Estimates from a network trained on simulations for known or invented materials (not first-principles results).

compound, functional, remark, valence band lineup (first layer measured from the second layer) [eV]
interface of InAs with AlₓGa₁₋ₓSb (x = 0.0625) on Al₀.₅Ga₀.₅Sb(001), ML-HSE06+SOC, this method failed a lab check, -0.52
interface of CdS₁₋ₓSeₓ (x = 0.875) with AlAs₁₋ₓSbₓ (x = 0.625) on MgS₀.₅Te₀.₅(110), ML-HSE06+SOC, this method failed a lab check, -1.10
GaAs/CdS0.9375Se0.0625 on InAs0.375P0.625(001), ML-HSE06+SOC, this method failed a lab check, 1.42
interface of Al₀.₃₁₂₅Ga₀.₆₈₇₅As₀.₉₃₇₅P₀.₀₆₂₅ with AlAs₁₋ₓPₓ (x = 0.625) on GaP₀.₆₈₇₅Sb₀.₃₁₂₅(001), ML-HSE06+SOC, this method failed a lab check, 0.59
interface of ZnSe with Zn₀.₀₆₂₅Cd₀.₅₆₂₅Mg₀.₃₇₅Se on Zn₀.₆₂₅Cd₀.₃₇₅Se(001), ML-HSE06+SOC, this method failed a lab check, 0.30
In0.3125Ga0.6875As0.5Sb0.5/Cd0.3125Mg0.6875S0.4375Se0.5625 on InP(001), ML-HSE06+SOC, this method failed a lab check, 2.13
interface of Si with Si₁₋ₓGeₓ (x = 0.40625) on Ge(110), ML-HSE06+SOC, this method failed a lab check, -0.21
interface of GaAs₁₋ₓPₓ (x = 0.1875) with Si₁₋ₓGeₓ (x = 0.6875) on GaAs(110), ML-HSE06+SOC, this method failed a lab check, -0.42
interface of InₓGa₁₋ₓAs (x = 0.625) with ZnSe on In₀.₁₂₅Ga₀.₈₇₅As(110), ML-HSE06+SOC, this method failed a lab check, 1.17
Ge/Si0.53125Ge0.46875 on GaAs(001), ML-HSE06+SOC, this method failed a lab check, 0.37
interface of AlₓGa₁₋ₓAs (x = 0.6875) with GaAs₁₋ₓSbₓ (x = 0.8125) on InP(001), ML-HSE06+SOC, this method failed a lab check, -0.94
interface of In₀.₁₈₇₅Al₀.₈₁₂₅As₀.₈₁₂₅Sb₀.₁₈₇₅ with AlAs on Ge(110), ML-HSE06+SOC, this method failed a lab check, 0.59
In0.0625Al0.9375P/In0.5Al0.1875Ga0.3125As0.5625P0.4375 on AlAs0.6875P0.3125(001), ML-HSE06+SOC, this method failed a lab check, -0.77
interface of InₓAl₁₋ₓP (x = 0.875) with Ge₁₋ₓSnₓ (x = 0.03125) on GaAs(110), ML-HSE06+SOC, this method failed a lab check, -0.96
interface of AlₓGa₁₋ₓAs (x = 0.4375) with Hg₀.₂₅Zn₀.₄₃₇₅Cd₀.₃₁₂₅S on GaAs(001), ML-HSE06+SOC, this method failed a lab check, 1.01
interface of InₓGa₁₋ₓAs (x = 0.3125) with In₀.₈₁₂₅Ga₀.₁₈₇₅As₀.₈₇₅P₀.₁₂₅ on InP(110), ML-HSE06+SOC, this method failed a lab check, 0.01
interface of InₓGa₁₋ₓAs (x = 0.5) with InₓGa₁₋ₓAs (x = 0.375) on GaAs(110), ML-HSE06+SOC, this method failed a lab check, 0.03
interface of In₀.₃₁₂₅Al₀.₆₈₇₅As₀.₁₈₇₅P₀.₈₁₂₅ with GaₓAl₁₋ₓAs (x = 0.3125) on GaAs(110), ML-HSE06+SOC, this method failed a lab check, -0.35
interface of AlₓGa₁₋ₓSb (x = 0.6875) with AlₓGa₁₋ₓSb (x = 0.125) on GaSb(001), ML-HSE06+SOC, this method failed a lab check, -0.25
interface of In₀.₂₅Ga₀.₇₅As₀.₃₁₂₅Sb₀.₆₈₇₅ with InₓAl₁₋ₓP (x = 0.25) on In₀.₂₅Al₀.₇₅P(001), ML-HSE06+SOC, this method failed a lab check, 1.91
interface of Al₀.₂₅Ga₀.₇₅As₀.₀₆₂₅P₀.₆₂₅Sb₀.₃₁₂₅ with AlAs₁₋ₓPₓ (x = 0.0625) on AlAs₀.₃₁₂₅P₀.₆₈₇₅(001), ML-HSE06+SOC, this method failed a lab check, 0.78
interface of MgₓCd₁₋ₓTe (x = 0.625) with CdₓMg₁₋ₓTe (x = 0.8125) on MgTe(110), ML-HSE06+SOC, this method failed a lab check, -0.33
In0.4375Ga0.5625As0.0625P0.9375/In0.125Ga0.875Sb on In0.625Al0.375As(001), ML-HSE06+SOC, this method failed a lab check, -0.99
interface of In₀.₅Ga₀.₅As₀.₈₁₂₅P₀.₁₈₇₅ with In₀.₉₃₇₅Ga₀.₀₆₂₅As₀.₆₂₅P₀.₃₇₅ on GaSb(001), ML-HSE06+SOC, this method failed a lab check, 0.19